Surrogate-model predictions

| Crystal | Method | Remark | Work of separation [J/m²] |
|---|---|---|---|
| Pm-3m CuAu3(111) on Cmcm TaB(010) | ML-predicted r2SCAN+rVV10 | - | 3.8 |
| Fd-3m MgCu2(100) on R3m NiS(02-21) | ML-predicted r2SCAN+rVV10 | - | 2.12 |
| Zr2InN(10-10) deposited on KSmS2(10-14) | ML-predicted r2SCAN+rVV10 | this method failed a lab check: work of separation | 0.7 |
| interface between TiN(001) and Ga-terminated Ti2GaC(0001) | ML-predicted r2SCAN+rVV10 | this method has passed no lab check, and failed one on pairs that react | 1.45 |
| Pm-3m YAg(100) on Pnma Ni2Si(100) | ML-predicted r2SCAN+rVV10 | - | 4.23 |
| Ti9Se2(010) deposited on Ru(0001) | ML-predicted r2SCAN+rVV10 | - | 3.55 |
| SrZnF4(112) deposited on GaAs(111)B | ML-predicted r2SCAN+rVV10 | - | 0.58 |
| Nb3Se4(10-10) deposited on TiGa3(112) | ML-predicted r2SCAN+rVV10 | - | 1.57 |
| Im-3m Fe(111) on Fm-3m Ir(111) | ML-predicted r2SCAN+rVV10 | - | 4.59 |
| TaRu(101) deposited on PdCu3(100) | ML-predicted r2SCAN+rVV10 | - | 4.05 |
| I4/mcm Ir3Si(001) on Pnma CaTiO3(001) | ML-predicted r2SCAN+rVV10 | this method failed a lab check: work of separation | 1.51 |
| R-3m Bi3Se4(0001) on C2/m NbTe2(20-1) | ML-predicted r2SCAN+rVV10 | - | 0.25 |
| Mg(0001) deposited on Zr3Te(110) | ML-predicted r2SCAN+rVV10 | - | 2.44 |
| RhSi(110) deposited on Ba3V2O8(01-12) | ML-predicted r2SCAN+rVV10 | this method failed a lab check: work of separation | 1.03 |
| interface between Ce(111) and Ti-terminated Ti5Si3(10−11) | ML-predicted r2SCAN+rVV10 | this method has passed no lab check, and failed one on pairs that react | 2.84 |
| NbIr3(110) deposited on In(101) | ML-predicted r2SCAN+rVV10 | - | 3.62 |
| interface between Be(0001) and K-terminated KMgF3(001) | ML-predicted r2SCAN+rVV10 | this method failed a lab check: a work of adhesion's change between two substrates | 0.27 |
| Pm-3m Na3OCl(100) on Fm-3m LaP(100) | ML-predicted r2SCAN+rVV10 | - | 1.73 |
| SnSe2(0001) deposited on NaHF2(01-12) | ML-predicted r2SCAN+rVV10 | - | 0.19 |
| R-3m CuAlO2(01-12) on P4/nmm LaOCl(001) | ML-predicted r2SCAN+rVV10 | - | 0.43 |
| PbSe(100) deposited on Bi2OS2(001) | ML-predicted r2SCAN+rVV10 | - | 0.37 |
| IrO2(100) deposited on rhombohedral MoS2(0001) | ML-predicted r2SCAN+rVV10 | this method failed a lab check: work of separation | 0.43 |
| TaSe3(001) deposited on NdBO3(101) | ML-predicted r2SCAN+rVV10 | this method failed a lab check: work of separation | 0.51 |
| HoTl(111) deposited on 6H SiC(0001)B | ML-predicted r2SCAN+rVV10 | this method failed a lab check: work of separation | 3.68 |
| P63/mmc CrSb(0001) on Fm-3m Pt(111) | ML-predicted r2SCAN+rVV10 | - | 3.96 |
| Fm-3m Co2FeGa(111) on Im-3m W(110) | ML-predicted r2SCAN+rVV10 | - | 5.45 |
| ScS(100) deposited on Si(100) | ML-predicted r2SCAN+rVV10 | this method failed a lab check: work of separation | 1.97 |
| LaMg(110) deposited on ZnWO4(110) | ML-predicted r2SCAN+rVV10 | this method failed a lab check: work of separation | 2.74 |
| Nb3Ge(100) deposited on hexagonal CdSe(10-10) | ML-predicted r2SCAN+rVV10 | this method failed a lab check: work of separation | 1.8 |
| Al(001) on Ti2N(110) (anti-rutile structure) | ML-predicted r2SCAN+rVV10 | this method has passed no lab check, and failed one on pairs that react | 3.15 |
| CuAu3(100) deposited on Gd2Ti2O7(110) | ML-predicted r2SCAN+rVV10 | this method failed a lab check: work of separation | 0.87 |
| Si3Ge(112) [diamond structure (110)] deposited on MoO3(100) | ML-predicted r2SCAN+rVV10 | - | 1.64 |